Estimates for ideal, clean interfaces

According to ML-estimated r2SCAN+rVV10, LiYF4(101) with a K(110) overlayer (remark: this method failed a lab check: a work of adhesion's change between two substrates) has an ideal work of separation of 0.42 J/m². According to ML-estimated r2SCAN+rVV10, anti-ThCr2Si2-type Gd2BiO2(001) on CrB-type NiB(111) has an ideal work of separation of 2.59 J/m².